Estimated by a model fitted to DFT

B1 NdTe(100)/monoclinic BiSe2(100)
functional: ML-predicted r2SCAN+rVV10
remark: this method failed a lab check: work of separation
work of separation W_sep: 1.2 J/m²

tetragonal Mo2B(101)/tetragonal ZrH2(101)
functional: ML-predicted r2SCAN+rVV10
work of separation W_sep: 3.3 J/m²